Estimates, from a fitted model

Each compound, then its ML-estimated Young's modulus [GPa]
Ni18Zn7Al8Nb6: 213
Zr2Ba3Te7: 49.7
Nb4TiSiN4 [Fm-3m, no. 225]: 377
FeMn: 212
Fe3Al2: 183
ErFe3C: 212
SnCl5: 12.0
MgH6C5Br8: 13.7
MgZnGe: 97
NbVPd [Im-3m]: 185
Sn4Co19B6: 217
MnV2N: 270
Lu2Si0.4Ge1.6O7: 189
Sn2Ba5O9: 122
Be12In: 252
Na2CsGe17: 70